## tetragonal Fr3Ca2I2Br5 in #139
ML-r²SCAN+rVV10 results
electron effective mass: 0.35 m_e

## Ir2In3Sn2 in P63/mmc
ML-r2SCAN meta-GGA results
bulk modulus: 114 GPa

## (0001) rhombohedral Zr4SnSe8 surface in #166
ML-r2SCAN meta-GGA results
surface energy: 0.09 J/m2

## tetragonal La2Pt4AuGa3 in #115
ML-r2SCAN meta-GGA results
shear modulus: 20.4 GPa

## AlPO4 (0001) deposited on cubic CdSe (110)
ML-r²SCAN+rVV10 results
remark: this method failed a lab check
work of separation: 0.83 J/m²

## monoclinic As4Se4 (tetraarsenic tetraselenide) in #14, N in an interstitial position (N_i)
an ML model of the study of a defect (r²SCAN+rVV10, against HSE06's band edges) results
remark: further charges may be stable
defect's formation energy in mid-gap, under the growth that favours it: 2.91 eV

## (10-14) trigonal Ca3Hf6Zr4Sn2Ir9 surface in #164
ML-r2SCAN meta-GGA results
surface energy: 1.62 J/m2

## (201) orthorhombic Sr2ZnIn3 surface in #65
ML-r2SCAN meta-GGA results
work function: 3.15 eV